SmTi4N6 (Cmcm) was studied in ML-DFT-r2SCAN, where its daylight through a 10 nm film equals 51.7 %.